Machine-learning estimates, not calculations

When a Tm(10-10)/CaZnF4(001) junction is calculated with estimated r2SCAN+rVV10 (remark: this method failed a lab check: work of separation), the separation work is 2.59 J m⁻².